Machine-learning estimates, not calculations

## wurtzite AlN (P63mc), arsenic replacing a nitrogen atom next to a Ga_Al substitution
surrogate HSE06 results
binding energy (positive if they attract) (As_N(0) + Ga_Al(0) → As_N–Ga_Al(0)): 0.14 eV

## 4H-SiC, As on C's site next to Te on Si's site
surrogate HSE06 results
binding energy with the Fermi level at the valence band's top: -1.24 eV

## rutile GeO2, B on Ge's site next to Si on Ge's site
estimated HSE06 results
reaction energy gain for B_Ge(0) + Si_Ge(0) → B_Ge–Si_Ge(0): 0.21 eV

## β-Ga2O3, substitutional C on the O sublattice diffusing with a O vacancy carrying total charge -2
estimated r2SCAN results
rate-limiting migration barrier: 3.58 eV

## wurtzite GaN, O on N's site next to interstitial Cl
ML-predicted HSE06 results
remark: shallow levels aren't counted
location of ε(+2/+1) above the valence band edge: 1.6 eV

## MgO (Fm-3m), Sb at a Mg site beside C in place of one Mg atom
surrogate HSE06 results
remark: shallow levels aren't counted
ε(+3/+1) referenced to the valence band edge: 3.69 eV

## α-Al2O3, P on the Al sublattice immediately neighbouring W on the Al sublattice
ML-predicted HSE06 results
remark: shallow levels aren't counted
thermodynamic +1/0 level above the valence band: 5.13 eV

## bixbyite Y2O3, C_O-P_O complex
estimated HSE06 results
energy released by the reaction C_O(-2) + P_O(-1) → C_O–P_O(-3): -0.25 eV

## rutile SnO2, complex of a Ca_Sn substitution and a Ta atom occupying a Sn site
ML-estimated HSE06 results
remark: shallow levels aren't counted
CBM-referenced depth of ε(0/-1): 1.99 eV

## zinc-blende GaAs (F-43m), complex of a selenium atom occupying an arsenic site and the arsenic vacancy
ML-estimated HSE06 results
neutral complex dissociation energy: 1.3 eV

## litharge-type SnO, 1NN complex of the Ag_Sn substitutional defect with Ag on the Sn sublattice
ML-HSE06 results
remark: shallow levels aren't counted
position of the 0/-1 level above the VBM: 0.41 eV

## zinc-blende GaSb (F-43m), Li_i interstitial beside interstitial hydrogen
ML-HSE06 results
binding energy (positive if they attract) (between neutral defects): 1.23 eV

## zinc-blende ZnSe, Sn_Zn-Fe_i pair
ML-predicted HSE06 results
fixed-charge binding energy for Sn_Zn(+2) + Fe_i(+1) → Sn_Zn–Fe_i(+3): -0.78 eV

## silicon, Fe_i defect paired with S occupying one Si site at nearest-neighbour distance
surrogate HSE06 results
remark: shallow levels aren't counted
+1/0 level, VBM-referenced: 0.68 eV

## polar orthorhombic HfO2 (Pca21), Be on Hf's site next to interstitial O
estimated HSE06 results
remark: shallow levels aren't counted
+1/0 level relative to the VBM: 1 eV

## bixbyite In2O3, Cd on In's site next to Zn on In's site
ML-predicted HSE06 results
binding energy for E_F pinned at mid-gap: -0.09 eV

## fluorite CaF2, In on Ca's site next to a vacancy of F
ML-predicted HSE06 results
binding energy (attraction positive) for In_Ca(-1) + v_F(+1) → In_Ca–v_F(0): 1.82 eV

## monoclinic ZrO2, Be on Zr's site next to In on Zr's site
ML-HSE06 results
binding energy (positive if they attract) (between neutral defects): 1.21 eV

## sphalerite ZnTe, Fe_Zn-O_i pair
estimated HSE06 results
binding energy (positive if they attract) (between neutral defects): 0.21 eV

## zinc-blende ZnS, Li on interstitial sites carrying total charge +1
ML-predicted r2SCAN results
migration enthalpy: 0.55 eV

## zinc-blende CdTe (F-43m), nearest-neighbor pair of Ga in place of one Cd atom and substitutional Br on the Te sublattice
estimated HSE06 results
fixed-charge binding energy (q = +2): -0.32 eV

## TaC (Fm-3m), In on the C site paired with a C vacancy, rock-salt
estimated r2SCAN results
diffusion barrier: 4.66 eV

## zinc-blende InP (F-43m), Sn_In substitutional defect and the Fe_i defect on neighbouring sites
estimated HSE06 results
binding energy when E_F lies at the valence band's top: -0.57 eV

## GaP (F-43m), Br migration by the interstitial mechanism, zinc-blende, charge +1
ML-predicted r2SCAN results
migration energy: 1.26 eV